Neural-network predictions for possibly hypothetical materials (not first-principles results)

[ML-r²SCAN with HSE06 band edges] triclinic Li4SeO5 in P-1, #2, selenium self-interstitial, at the allowed chemical potentials that minimize its formation energy (remark: further charges may be stable): formation energy with Fermi level in mid gap = 4.62 eV
[ML-r2SCAN meta-GGA] tetragonal Mn2HfS4 in P4_122, #91: predicted band gap = 0.69 eV